Machine-learning estimates, not calculations

ML-r2SCAN+rVV10 predicts that Fm-3m TiC(100) on Cmmm BiTi8O7(010) has a work of separation of 2.56 J/m².

ML-r2SCAN+rVV10 predicts that Pm-3m MgPd(100) on I4/mmm NbPd3(001) has a work of separation of 3.81 J/m².

ML-r2SCAN+rVV10 predicts that Pm-3m LaPd3 (110) on Fm-3m BaF2 (110) (remark: this method failed a lab check: work of separation) has a work of separation of 1.35 J/m².

ML-r2SCAN+rVV10 predicts that P2_13 RuGe (100) on P6_3/mmc BaAgSb (10-10) has a work of separation of 1.36 J/m².

ML-r2SCAN+rVV10 gives Fm-3m Ni(100) on P63/mmc MoTe2(0001) (remark: this method failed a lab check: work of separation) a work of separation of 1.69 J/m².

ML-r2SCAN+rVV10 gives I-4 Ni3P (110) on Pnma YF3 (010) (remark: this method failed a lab check: work of separation) a work of separation of 0.4 J/m².

ML-r2SCAN+rVV10 predicts that P6_3/mmc Tb (0001) on R-3m Sr2NI (0001) (remark: this method failed a lab check: work of separation) has a work of separation of 0.81 J/m².

ML-r2SCAN+rVV10 gives P6_3/mmc Ti3Al (10-10) on Cmcm Pd3S (001) a work of separation of 4.42 J/m².

ML-r2SCAN+rVV10 predicts that Fm-3m ThN (100) on R-3 SbI3 (10-11) (remark: this method failed a lab check: work of separation) has a work of separation of 1.35 J/m².

ML-r2SCAN+rVV10 predicts that Fm-3m Co2MnSn (110) on Cmcm BaZnOS (110) (remark: this method failed a lab check: work of separation) has a work of separation of 1.63 J/m².

ML-r2SCAN+rVV10 predicts that Fm-3m La (111) on I4/mmm Pa (101) has a work of separation of 2.49 J/m².

ML-r2SCAN+rVV10 gives Fm-3m TiN (100) on P-3m1 MgCl2 (0001) (remark: this method failed a lab check: work of separation) a work of separation of 0.4 J/m².